Surrogate-model predictions

{"compound": "Pt2Ge3 (100) deposited on ThNi2 (10-11)", "method": "estimated r2SCAN+rVV10", "work of separation [J/m²]": 2.87}
{"compound": "BaAg5 (11-21) deposited on HoHg (100)", "method": "estimated r2SCAN+rVV10", "work of separation [J/m²]": 2.19}
{"compound": "Ru (0001) deposited on CaCN2 (11-20)", "method": "estimated r2SCAN+rVV10", "remark": "this method failed a lab check: work of separation", "work of separation [J/m²]": 1.07}
{"compound": "C2/m Ni3Sn4(001) on R-3m Bi(0001)", "method": "estimated r2SCAN+rVV10", "work of separation [J/m²]": 0.86}
{"compound": "Cu (100) deposited on Co3O4 (100)", "method": "estimated r2SCAN+rVV10", "remark": "this method failed a lab check: work of separation", "work of separation [J/m²]": 2.53}
{"compound": "Bi2Al4O9 (010) deposited on BaMg2Bi2 (10-11)", "method": "estimated r2SCAN+rVV10", "work of separation [J/m²]": 0.68}
{"compound": "NdSe (100) deposited on Li (100)", "method": "estimated r2SCAN+rVV10", "work of separation [J/m²]": 0.83}
{"compound": "P63/mmc Nb2GaC(0001) on R-3m B13C2(01-15)", "method": "estimated r2SCAN+rVV10", "work of separation [J/m²]": 4.61}
{"compound": "Ir(111) on TaN-ended TaN(11−21) (ε-TaN structure)", "method": "estimated r2SCAN+rVV10", "remark": "this method has passed no lab check, and failed one on pairs that react", "work of separation [J/m²]": 3.79}
{"compound": "Imm2 Cu2SnTe3(010) on P21/c As2Se3(010)", "method": "estimated r2SCAN+rVV10", "remark": "this method failed a lab check: work of separation", "work of separation [J/m²]": 0.37}
{"compound": "R-3m KPrO2(10-14) on Fm-3m LiI(100)", "method": "estimated r2SCAN+rVV10", "work of separation [J/m²]": 0.47}
{"compound": "HfH2 (101) deposited on Mo (111)", "method": "estimated r2SCAN+rVV10", "work of separation [J/m²]": 3}
{"compound": "Pd4Se (100) deposited on PrCd (100)", "method": "estimated r2SCAN+rVV10", "work of separation [J/m²]": 4.15}
{"compound": "Pm-3m TmAu(110) on P4/nmm SnO(001)", "method": "estimated r2SCAN+rVV10", "remark": "this method failed a lab check: work of separation", "work of separation [J/m²]": 1.16}
{"compound": "IrO2 (100) deposited on Ni3Si (100)", "method": "estimated r2SCAN+rVV10", "work of separation [J/m²]": 3.25}
{"compound": "Sr3SnO (100) deposited on La2O2S (0001)", "method": "estimated r2SCAN+rVV10", "remark": "this method failed a lab check: work of separation", "work of separation [J/m²]": 0.84}
{"compound": "Pb(001) on VC(001) (rock salt structure)", "method": "estimated r2SCAN+rVV10", "remark": "this method has passed no lab check, and failed one on pairs that react", "work of separation [J/m²]": 0.87}
{"compound": "Cmcm SrSn(010) on Pm-3m VTc(110)", "method": "estimated r2SCAN+rVV10", "work of separation [J/m²]": 1.75}
{"compound": "fcc Co (111) deposited on BaBr2 (001)", "method": "estimated r2SCAN+rVV10", "remark": "this method failed a lab check: work of separation", "work of separation [J/m²]": 0.66}
{"compound": "Sr3V2O8 (01-15) deposited on MgMoN2 (10-10)", "method": "estimated r2SCAN+rVV10", "work of separation [J/m²]": 1.25}
{"compound": "CoPt (001) deposited on V8N (110)", "method": "estimated r2SCAN+rVV10", "work of separation [J/m²]": 5.15}
{"compound": "V (111) deposited on Rb2PbCl6 (111)", "method": "estimated r2SCAN+rVV10", "remark": "this method failed a lab check: work of separation", "work of separation [J/m²]": 2.86}
{"compound": "ScPt (110) deposited on HfGeTe4 (010)", "method": "estimated r2SCAN+rVV10", "remark": "this method failed a lab check: work of separation", "work of separation [J/m²]": 0.98}
{"compound": "hexagonal NbN (10-10) deposited on BaAg5 (10-10)", "method": "estimated r2SCAN+rVV10", "work of separation [J/m²]": 1.83}
{"compound": "TiIr3 (100) deposited on rhombohedral MoS2 (0001)", "method": "estimated r2SCAN+rVV10", "remark": "this method failed a lab check: work of separation", "work of separation [J/m²]": 2.05}
{"compound": "CoCr2O4 (100) deposited on ZnIn2Se4 (100)", "method": "estimated r2SCAN+rVV10", "work of separation [J/m²]": 0.98}
{"compound": "VB2 (10-12) deposited on VNi3 (101)", "method": "estimated r2SCAN+rVV10", "work of separation [J/m²]": 4.91}
{"compound": "ScPt3 (111) deposited on Tc (0001)", "method": "estimated r2SCAN+rVV10", "work of separation [J/m²]": 5.01}
{"compound": "Co2FeSi (111) deposited on NbAs (101)", "method": "estimated r2SCAN+rVV10", "work of separation [J/m²]": 3.76}
{"compound": "P6/mmm ZrB2(10-11) on R-3m TlSbTe2(0001)", "method": "estimated r2SCAN+rVV10", "remark": "this method failed a lab check: work of separation", "work of separation [J/m²]": 0.68}
{"compound": "Cu2ZnGeS4 (001) deposited on AlP (100)", "method": "estimated r2SCAN+rVV10", "work of separation [J/m²]": 2.04}
{"compound": "Hf3AlN (010) deposited on fcc Co (111)", "method": "estimated r2SCAN+rVV10", "work of separation [J/m²]": 4.43}